Compound, Space group, Functional, Elastic stiffness constant C12 [GPa]
yttrium hexaboride (YB6), Pm-3m, ML-r²SCAN, 29
RaNb2O6, P2_1/c, ML-r²SCAN, 66
Sr2Ni4GaGe3, P-4m2, ML-r²SCAN, 43
Ta3CAs, Cmcm, ML-r²SCAN, 170
CRu3, Pmmn, ML-r²SCAN, 192
Mo2P2O7, P-1, ML-r²SCAN+rVV10, 69
TiPd4Au4, I4/mmm, ML-r²SCAN, 120
Ba5Zn5Si, P-6m2, ML-r²SCAN, 19
C6H12Cl2SnSe2, Ama2, ML-r²SCAN+rVV10, 7
RaAg(SO4)2, P-1, ML-r²SCAN, 34
Ca2AgFeO3Te, P4/nmm, ML-r²SCAN, 81
NiSeO2, P1, ML-r²SCAN+U, 29